Values estimated by a neural network

ML-r2SCAN meta-GGA run on GaInSb₄Sn₂ [P2/m] finished: interband imaginary permittivity ε″ at 0.5 eV = 71
ML-r2SCAN meta-GGA run on Al₂LiPt [Fm3̄m] finished: interband imaginary permittivity ε″ at 0.5 eV = 22.7
ML-r2SCAN meta-GGA run on Au₆Cu₆Hf [Immm] finished: interband imaginary permittivity ε″ at 0.5 eV = 130
ML-r2SCAN meta-GGA run on AgAlCaGa₂ [I4̄m2] finished: interband imaginary permittivity ε″ at 0.5 eV = 28.6
ML-r2SCAN meta-GGA run on Y5Pb3As [P63/mcm] finished: interband imaginary permittivity ε″ at 0.5 eV = 25.9
ML-r2SCAN meta-GGA run on Mg3Pb11 [Immm] finished: interband imaginary permittivity ε″ at 0.5 eV = 151
ML-r2SCAN meta-GGA run on Pt₂Sn₃Sr₂Zn [Cm] finished: interband imaginary permittivity ε″ at 0.5 eV = 46
ML-r2SCAN meta-GGA run on Hf₂Pd₁₅Sb₃Ti [P4/mmm] finished: interband imaginary permittivity ε″ at 0.5 eV = 41.2
ML-r2SCAN meta-GGA run on Al₄Ge₂Ni₃RuY₂Zr₃ [P6̄2m] finished: interband imaginary permittivity ε″ at 0.5 eV = 47
ML-r2SCAN+rVV10 run on IrNiTe₂ [Cmce] finished: interband imaginary permittivity ε″ at 0.5 eV = 42.8
ML-r2SCAN meta-GGA run on Gd7Mg7AlAg14Pd2 [Pmmn] finished: interband imaginary permittivity ε″ at 0.5 eV = 111
ML-r2SCAN meta-GGA run on B₂₁Cr₈InZn₂₁ [Fmmm] finished: interband imaginary permittivity ε″ at 0.5 eV = 35.6
ML-r2SCAN meta-GGA run on As₂InNi₆ [P6̄2m] finished: interband imaginary permittivity ε″ at 0.5 eV = 48
ML-r2SCAN meta-GGA run on CsGaMn₂ [P6₃/mmc] finished: interband imaginary permittivity ε″ at 0.5 eV = 20.2
ML-r2SCAN meta-GGA run on GaLa₄Rh₃ [Pmm2] finished: interband imaginary permittivity ε″ at 0.5 eV = 64
ML-r2SCAN meta-GGA run on AlCu₄ScZnZr [P4/mmm] finished: interband imaginary permittivity ε″ at 0.5 eV = 34.2